Approximate values from a learned model for materials that may not exist.

We ran ML-r2SCAN on a learned potential's paths on Ba migration by the interstitial mechanism in Ba3Mg2Ga (Pm-3m) (path: the easiest) and found that its diffusion energy barrier is 0.12 eV.

When vacancy-mediated Sn self-diffusion in Au<sub>6</sub>Pd<sub>6</sub>Sn<sub>11</sub>Yb<sub>3</sub>Ca<sub>8</sub> (P6/mmm, #191) (path: the easiest) is calculated with ML-r2SCAN on a learned potential's paths, the diffusion energy barrier is 1.19 eV.